## amorphous AlNO₄/GaN insulator-semiconductor interface
ML-r²SCAN with hybrid band edges results
remark: a learned potential made the glass; this method failed a lab check
electron tunneling barrier: 2.81 eV

## amorphous Ta₀.₇Ca₀.₃O₂.₀₅/GaN insulator-semiconductor interface
ML-r²SCAN with hybrid band edges results
remark: a learned potential made the glass; this method failed a lab check
electron tunneling barrier: 1.67 eV

## amorphous In1O1.29N0.14 on InAlAs2
ML-r²SCAN with hybrid band edges results
remark: a learned potential made the glass; this method failed a lab check
electron tunneling barrier: -1.34 eV

## amorphous Ta₂O₃/SiGe insulator-semiconductor interface
ML-r²SCAN with hybrid band edges results
remark: a learned potential made the glass; this method failed a lab check
electron tunneling barrier: 1.06 eV

## amorphous Y₀.₇Hf₀.₃ON₀.₄₃/Si insulator-semiconductor interface
ML-r²SCAN with hybrid band edges results
remark: a learned potential made the glass; this method failed a lab check
electron tunneling barrier: 1.21 eV

## amorphous Zn₀.₉Sc₀.₁O₁.₀₅/GaN insulator-semiconductor interface
ML-r²SCAN with hybrid band edges results
remark: a learned potential made the glass; this method failed a lab check
electron tunneling barrier: -0.50 eV

## amorphous Ge₀.₈Er₀.₂O₁.₉/monolayer MoS₂ insulator-semiconductor interface
ML-r²SCAN with hybrid band edges results
remark: a learned potential made the glass; this method failed a lab check; 4f levels left out
electron tunneling barrier: 0.92 eV

## amorphous Nb₀.₇Si₀.₃O₂.₃₅/InAs insulator-semiconductor interface
ML-r²SCAN with hybrid band edges results
remark: a learned potential made the glass; this method failed a lab check
electron tunneling barrier: 2.22 eV